These calculated values have been blurred a little, so none is exact

approximate HSE06 run on HfZrO4 in Pc, N on the O sublattice directly beside F substituting for O, an ordered alloy finished: transition level above valence band (-1/-2) = 5.38 eV
approximate HSE06 run on HfSiO4 in I41/amd, nearest-neighbour pair of a vacancy left by a missing O atom and a single Si vacancy (remark: v_O–v_Si can rearrange into a lower defect; v_Si(0) can rearrange into a lower defect; v_Si can rearrange into a lower defect) finished: binding energy, neutral complex from neutral partners = 6.1 eV
approximate HSE06 run on β-Ga2O3, Zr at a Ga site beside substitutional N on the O sublattice (remark: N_O–Zr_Ga(+5) may not be converged; the host may rearrange around N_O–Zr_Ga(+5)) finished: +5/+2 transition level relative to the CBM (downward) = 4.23 eV
approximate HSE06 run on monoclinic ZrO2, Ga_Zr-Ga_Zr complex finished: transition level above valence band (0/-2) = 2.04 eV